Surrogate-model predictions for known or invented materials:

- Al1 In1 S2 (space group P3m1, #156): ML-r²SCAN electronic permittivity by r2SCAN 6.9
- beryllium phosphate (space group R3, #146): ML-r²SCAN shear modulus 75 GPa
- As3 Ga1 Sn1 Zn1 (space group C2221, #20): ML-r2SCAN+rVV10 bulk modulus 68 GPa
- C5 In4 Mo8 (space group P41212, #92): ML-r²SCAN phonon-limited resistivity at 300 K 112 μΩ cm
- trigonal SiO2(10-11) covered by monoclinic ScAl3N4(010) [wurtzite (11-20)], coincidence cell 2: ML-r2SCAN+rVV10 with HSE06 band edges valence offset (film less substrate) 2.4 eV
- Ce1 Cs1 F5 (space group P21/c, #14): ML-r²SCAN hole mass 13 m_e
- As1 Ge1 P1 Zn1 (space group Cc, #9), point defect Al_{Zn}: ML-r2SCAN with HSE06 band edges (remark: further charges may be stable) transition level above valence band (+1/0) 1.6 eV
- In0.9375Al0.0625As0.125P0.875/Al0.5625Ga0.4375Sb on In0.875Ga0.125As(110): ML-HSE06 + spin-orbit coupling (remark: this method failed a lab check) electron barrier from the first layer into the second 0.8 eV